Machine-learning estimates for materials that may not exist (not calculations)

Calculations on amorphous W nitride with ML-r2SCAN+rVV10 (remark: a learned potential made the glass) yield a Young's modulus of 149 GPa.

Calculations on Mg0.93Al0.07OxNy glass (N/(N+O) = 0.5) with ML-r2SCAN+rVV10 (remark: a learned potential made the glass) yield a Young's modulus of 118 GPa.

With ML-r2SCAN+rVV10, we obtain for Al0.83B0.08Ta0.07Ba0.02O1.56 glass (remark: a learned potential made the glass) a Young's modulus of 143 GPa.

With ML-r2SCAN+rVV10, we obtain for amorphous B44As29Ti24La3 oxide (remark: a learned potential made the glass) a Young's modulus of 51.3 GPa.

Calculations on Ge38Se20Ta17Zr25 glass with ML-r2SCAN+rVV10 (remark: a learned potential made the glass) yield a Young's modulus of 91 GPa.

With ML-r2SCAN+rVV10, we obtain for Si0.68Al0.32OxNy glass (N/(N+O) = 0.48) (remark: a learned potential made the glass) a Young's modulus of 172 GPa.

With ML-r2SCAN+rVV10, we obtain for In0.44Zn0.31Te0.25O1.47 glass (remark: a learned potential made the glass) a Young's modulus of 81 GPa.

With ML-r2SCAN+rVV10, we obtain for amorphous Sc48Te52 (remark: a learned potential made the glass) a Young's modulus of 47.3 GPa.

Calculations on Te0.39Ge0.33Pb0.28O1.72 glass with ML-r2SCAN+rVV10 (remark: a learned potential made the glass) yield a Young's modulus of 40.4 GPa.

With ML-r²SCAN, we obtain for amorphous P53Si20B27 (remark: a learned potential made the glass; the modulus is about 15% above a fully relaxed glass's) a Young's modulus of 88 GPa.

With ML-r2SCAN+rVV10, we obtain for Ti0.46In0.38Nb0.16O1.89 glass (remark: a learned potential made the glass) a Young's modulus of 108 GPa.

With ML-r2SCAN+rVV10, we obtain for Nb0.36Si0.33La0.31O2.025 glass (remark: a learned potential made the glass) a Young's modulus of 72 GPa.